It is known that Hg2 S4 Si1 has an ML-estimated bandgap of 2.53 electronvolts.
It is known that orthorhombic Ga3 K1 O20 Ta6 (C2221, No. 20) has an ML-estimated highest phonon frequency ω_max of 897 cm⁻¹.